Y4Ti3S9 (P-3m1) | ML-PBEsol with spin–orbit coupling | electron-phonon resistivity at 300 K 133 μΩ cm
cubic SnY₃ (Pm3̄m) | ML-r²SCAN | electron-phonon resistivity at 300 K 59 μΩ cm
tetragonal AgBaCoP (P4/nmm) | ML-r²SCAN | electron-phonon resistivity at 300 K 27.6 μΩ cm
HfPd2Au3 (I-43m) | ML-r²SCAN | electron-phonon resistivity at 300 K 22.0 μΩ cm
Mn6V2Zn5Cr4Pd (Im-3m) | ML-r²SCAN | electron-phonon resistivity at 300 K 41.8 μΩ cm
tetragonal GaMn₂Ni₈Y₄ (I4/m) | ML-GGA-PBEsol | electron-phonon resistivity at 300 K 65 μΩ cm
cubic Ba₃Ga₄Ir₄ (I4̄3m) | ML-r²SCAN | electron-phonon resistivity at 300 K 86 μΩ cm
tetragonal N₂RhSc (P4/nmm) | ML-r²SCAN | electron-phonon resistivity at 300 K 28.1 μΩ cm
tetragonal AlGe₂Y (I4/mmm) | ML-r²SCAN | electron-phonon resistivity at 300 K 29.6 μΩ cm
trigonal KMnO₈Tc₂ (P3̄m1) | ML-GGA-PBEsol | electron-phonon resistivity at 300 K 93 μΩ cm
Nb2MoH (I-4m2) | ML-r²SCAN | electron-phonon resistivity at 300 K 13.7 μΩ cm
rhombohedral GaPtZr (R3̄m) | ML-r²SCAN | electron-phonon resistivity at 300 K 69 μΩ cm
hexagonal AuDySn (P6̄2m) | ML-r²SCAN | electron-phonon resistivity at 300 K 52 μΩ cm
Ti10Ga6C (P-31m) | ML-r²SCAN | electron-phonon resistivity at 300 K 127 μΩ cm
rhombohedral Co₂PtSc (R3̄m) | ML-PBEsol with spin–orbit coupling | electron-phonon resistivity at 300 K 43.2 μΩ cm
tetragonal B₂Ga₂Ho (I4/mmm) | ML-r²SCAN | electron-phonon resistivity at 300 K 15.2 μΩ cm
monoclinic C₅Fe₆ (C2/m) | ML-r²SCAN | electron-phonon resistivity at 300 K 68 μΩ cm
Ag8As3Se2 (Cm) | ML-r²SCAN | electron-phonon resistivity at 300 K 85 μΩ cm
monoclinic CrMo₂Te₆ (C2/m) | ML-r²SCAN | electron-phonon resistivity at 300 K 137 μΩ cm
monoclinic S₃₂Ti₃₁ (Cm) | ML-PBEsol with spin–orbit coupling | electron-phonon resistivity at 300 K 128 μΩ cm
trigonal Al₅Ga₆Pt₂Rh₆ (P3̄m1) | ML-r²SCAN | electron-phonon resistivity at 300 K 13.7 μΩ cm
monoclinic Ga₂MoPTa₂ (P2/c) | ML-r²SCAN | electron-phonon resistivity at 300 K 55 μΩ cm
MnPt5Ge (P4/mmm) | ML-r²SCAN | electron-phonon resistivity at 300 K 13.3 μΩ cm
hexagonal IrSc₃ (P6₃cm) | ML-r²SCAN | electron-phonon resistivity at 300 K 182 μΩ cm
TmPdSb (P-62m) | ML-r²SCAN | electron-phonon resistivity at 300 K 60 μΩ cm
monoclinic C₃CeNb₂ (C2/m) | ML-r²SCAN | electron-phonon resistivity at 300 K 81 μΩ cm
La4ScGa7Au4 (C2) | ML-PBEsol with spin–orbit coupling | electron-phonon resistivity at 300 K 92 μΩ cm
monoclinic Cu₇Hf₃Ir₃Sn₂Y₄ (C2/m) | ML-PBEsol with spin–orbit coupling | electron-phonon resistivity at 300 K 75 μΩ cm
tetragonal Lu₄N₃Ni (P4mm) | ML-r²SCAN | electron-phonon resistivity at 300 K 20.0 μΩ cm
orthorhombic GeSe₂Y₃ (Cmmm) | ML-r²SCAN | electron-phonon resistivity at 300 K 22.4 μΩ cm
monoclinic Cr₅S₈ (C2/m) | ML-r²SCAN | electron-phonon resistivity at 300 K 133 μΩ cm
cubic Be₁₃Yb (Fm3̄c) | ML-PBEsol with spin–orbit coupling | electron-phonon resistivity at 300 K 17.0 μΩ cm